A fitted model's guesses for possibly hypothetical materials (not first-principles results).

amorphous Se94Ta6 oxide / an ML model of a learned potential / density 3.93 g/cm³
a-As₃₈Si₇S₅₅ / an ML model of a learned potential / density 2.80 g/cm³
a-La₀.₆₃Si₀.₃₇O₁.₄₂₁N₀.₁₇₆ / an ML model of a learned potential / density 5.19 g/cm³
amorphous 43La₂O₃-31Al₂O₃-26Ta₂O₅ (mol%) / an ML model of a learned potential / density 6.03 g/cm³
a-Y₀.₄₈Mg₀.₃₈La₀.₁₄O₁.₀₈₈N₀.₁₄₈ / an ML model of a learned potential / density 4.55 g/cm³
amorphous As oxynitride with 23% N / an ML model of a learned potential / density 3.94 g/cm³
a-Ge₂₁Al₂₀S₅₉ / an ML model of a learned potential / density 2.74 g/cm³
amorphous Ge35Te47S18 / an ML model of a learned potential / density 4.73 g/cm³
a-Ge₃₁Te₄₅Se₂₄ / an ML model of a learned potential / density 4.88 g/cm³
a-Si₀.₆₄Al₀.₃₆O₁.₃₀₁N₀.₃₄₆ / an ML model of a learned potential / density 2.61 g/cm³
amorphous As14Cu12Si17Sb57 / an ML model of a learned potential / density 5.28 g/cm³
a-Ge₆₅Se₃₅ / an ML model of a learned potential / density 4.73 g/cm³
a-Si₀.₇₂Ti₀.₂₃Y₀.₀₅O₁.₀₀₈N₀.₆₄₅ / an ML model of a learned potential / density 3.06 g/cm³
amorphous Si45Y34Ti21 oxide / an ML model of a learned potential / density 3.67 g/cm³
amorphous Si79Sc14Sr7 oxynitride with 7% N / an ML model of a learned potential / density 2.61 g/cm³
a-Ge₂₄Ga₁₁Se₃₁Te₃₄ / an ML model of a learned potential / density 4.90 g/cm³
amorphous Si59Mg25Y16 oxynitride with 17% N / an ML model of a learned potential / density 3.12 g/cm³
a-Al₀.₅Si₀.₅O₁.₀₂₆N₀.₄₈₃ / an ML model of a learned potential / density 2.79 g/cm³
a-Si₀.₅₄Mg₀.₄₁Ti₀.₀₅O₁.₀₆N₀.₃₅₃ / an ML model of a learned potential / density 2.76 g/cm³
amorphous 52.4SrO-22Ta₂O₅-18.3SiO₂-7.3TiO₂ (mol%) / an ML model of a learned potential / density 5.36 g/cm³
amorphous 87MgO-13TiO₂ (mol%) / an ML model of a learned potential / density 3.21 g/cm³
amorphous Ge18Sb15Se57Te10 / an ML model of a learned potential / density 4.59 g/cm³
amorphous As36Ti32Sr23Y9 oxide / an ML model of a learned potential / density 4.26 g/cm³
a-Ge₇Se₉₃ / an ML model of a learned potential / density 4.02 g/cm³